Surrogate-model predictions

We ran ML-HSE06 on I occupying one Si site adjacent to one K atom in an interstitial position in 4H-SiC and found that its binding energy (positive if they attract) (Fermi level at the conduction band's bottom) is 1.69 eV.
We ran estimated HSE06 on the Sn-on-Al substitution with the Sc_Al substitutional defect as its nearest neighbour in alpha-Al2O3 and found that its binding energy associated with Sc_Al(0) + Sn_Al(+1) → Sc_Al–Sn_Al(+1) is 0.1 eV.